According to ML-r²SCAN, Li₃Co₄Al₅ (P4/mmm) has an estimated electronic band gap of 0.00 eV.

According to ML-r²SCAN, HEu(SO₄)₂ (R3̄m) has a hole effective mass m_h* of 7.9 m_0.